Machine-learning estimates, not calculations

Calculations on C on O's site next to Te on O's site in monoclinic ZrO2 (P21/c) with ML-estimated HSE06 yield a binding energy (attraction positive) for C_O(+2) + Te_O(0) → C_O–Te_O(+2) of 1.74 eV.